Surrogate-model predictions

quartz-type germania, Ga_O–Ta_Ge by estimated hybrid DFT (HSE06) → association energy ((Ga_O–Ta_Ge)× from Ga_O′ + Ta_Ge•, > 0 is attractive) 1.49 eV
HfO2 [P21/c], W migration by the interstitial mechanism, monoclinic, charge +3 by surrogate DFT (r2SCAN) → migration barrier 2.76 eV